YCo2Si2 [I4/mmm], (103) surface / ML-BEEF-vdW, on RPBE's structures / energy of adsorption Ead of hydrogen at the BEEF-vdW level: -0.42 eV
Ge₂VN₄ [P6₃/mmc], (0001)-oriented surface / an ML model of the study of adsorption in HSE06 (starting from r²SCAN+rVV10's structures) / Ead of O using HSE06: 3.40 eV
Mg4Pt2Cu [R-3m], (0001) surface / an ML model of the study of adsorption in HSE06+D4 (starting from r²SCAN's structures) / adsorption energy E_ads of CH₃ calculated using HSE06 with the D4 dispersion correction: 0.61 eV
PbAgSbS₃ [Imm2], (010)-oriented surface / an ML model of the study of adsorption in HSE06 (starting from r²SCAN+rVV10's structures) / Ead of C using HSE06: 4.80 eV
Tl-Pd-Sn compound TlPd₂Sn₂ [P2₁/m], (100)-oriented surface / ML-RPBE / DFT-RPBE adsorption energy E_ads of N: 1.77 eV
Cs₅GeSb₃ [Pnma], (013)-oriented surface / an ML model of the study of adsorption in HSE06 (starting from r²SCAN's structures) / Ead of S using HSE06: -1.06 eV
AgNi₈Co₄Na₂RbO₁₆ [Cmmm], (012)-oriented surface / ML-RPBE / DFT-RPBE adsorption energy E_ads of H: -0.63 eV
As₂Te₃ [P2₁/m], (100)-oriented surface / ML-r²SCAN / meta-GGA (r2SCAN) adsorption energy for *H: 0.91 eV
vanadium indium carbide V₅In₂C₃ [R-3m], (0001)-oriented surface / ML-r²SCAN / meta-GGA (r2SCAN) adsorption energy for *F: -2.40 eV
ScTi5In6 [Immm], (112) surface / ML-r²SCAN / meta-GGA (r2SCAN) adsorption energy for *O: -2.76 eV
copper sulfide Cu₄S₃ [P6₃/m], (10-10)-oriented surface / ML-BEEF-vdW, on RPBE's structures / energy of adsorption Ead of hydrogen at the BEEF-vdW level: -0.25 eV
Fe-Al-Ga compound FeAl₃Ga₄ [P4/mmm], (110)-oriented surface / ML-r²SCAN / meta-GGA (r2SCAN) adsorption energy for *N: -0.71 eV
Cd2Ga3TlS8 [P4332], (100) surface / ML-RPBE / DFT-RPBE CO adsorption energy: -0.25 eV
Sc-Cu-Ga compound ScCu₃Ga₂ [P-3m1], (0001)-oriented surface / an ML model of the study of adsorption in HSE06 (starting from r²SCAN's structures) / Ead of H using HSE06: -0.05 eV
PoIrO₄ [P2/m], (10-1)-oriented surface / ML-RPBE / DFT-RPBE CO adsorption energy: -0.99 eV
Co2CrAl [Fm-3m], (110) surface / ML-BEEF-vdW, on RPBE's structures / energy of adsorption Ead of oxygen at the BEEF-vdW level: -1.16 eV
barium nickel germanide BaNi₂Ge₂ [Cmcm], (001)-oriented surface / an ML model of the study of adsorption in HSE06+D4 (starting from r²SCAN+rVV10's structures) / S adsorption energy (HSE06+D4): -1.95 eV
Zr₂AlSi₂C [P4/mmm], (001)-oriented surface / an ML model of the study of adsorption in HSE06 (starting from r²SCAN's structures) / Ead of S using HSE06: -1.59 eV
Ni2Al11 [I-43m], (100) surface / an ML model of the study of adsorption in HSE06 (starting from r²SCAN's structures) / H₂O adsorption energy (HSE06): -0.54 eV
nickel iridium germanide NiIr₆Ge [P-6m2], (11-21)-oriented surface / ML-RPBE / DFT-RPBE adsorption energy E_ads of H: -0.44 eV
Sc₆TeSe₃S₂ [C2/m], (10-1)-oriented surface / an ML model of the study of adsorption in HSE06 (starting from r²SCAN's structures) / Ead of H using HSE06: -0.15 eV
scandium tantalum oxide ScTaO₄ [P2/c], (010)-oriented surface / an ML model of the study of adsorption in HSE06+D4 (starting from r²SCAN's structures) / adsorption energy E_ads of NH₃ calculated using HSE06 with the D4 dispersion correction: -1.16 eV
Hf4TaCl4 [I4/m], (001) surface / ML-RPBE / DFT-RPBE adsorption energy E_ads of N: -1.54 eV
yttrium bismuth boride YBi₂B₂ [I4/mmm], (112)-oriented surface / an ML model of the study of adsorption in HSE06+D4 (starting from r²SCAN's structures) / adsorption energy E_ads of OH calculated using HSE06 with the D4 dispersion correction: -1.15 eV
Ba-Ir-In compound BaIr₂In₃ [P6/mmm], (20-21)-oriented surface / ML-r²SCAN / meta-GGA (r2SCAN) adsorption energy for *H: -0.71 eV
Ca₄Sr₃Ba₃S₇O₇ [I4/mmm], (001)-oriented surface / ML-RPBE / DFT-RPBE adsorption energy E_ads of H: 0.51 eV
Gd8CrGeTe15 [P1], (001) surface / ML-RPBE / DFT-RPBE adsorption energy E_ads of N: 0.52 eV
Tl2Ti4O9 [C2/m], (010) surface / an ML model of the study of adsorption in HSE06 (starting from r²SCAN's structures) / NH₃ adsorption energy (HSE06): -0.76 eV
Ta2Ti3Cr12N9 [Pm], (213) surface / ML-r²SCAN / meta-GGA (r2SCAN) adsorption energy for *F: -2.32 eV
SbSiTe₄ [P-1], (112)-oriented surface / ML-r²SCAN / energy of adsorption of NH₃ (r²SCAN meta-GGA): -0.81 eV
scandium cobalt silicide Sc₂CoSi₂ [Immm], (110)-oriented surface / an ML model of the study of adsorption in HSE06+D4 (starting from r²SCAN's structures) / adsorption energy E_ads of CO calculated using HSE06 with the D4 dispersion correction: -2.36 eV
indium gallium silicide InGaSi [Cmcm], (113)-oriented surface / an ML model of the study of adsorption in HSE06 (starting from r²SCAN's structures) / Ead of O using HSE06: -0.32 eV